Output of a DFT surrogate for materials that may not exist (not first-principles results)

ML-r2SCAN run on AgCuS (Cmcm) (remark: without LO-TO splitting) finished: highest phonon wavenumber at q = 0 (without LO–TO splitting) = 344 cm⁻¹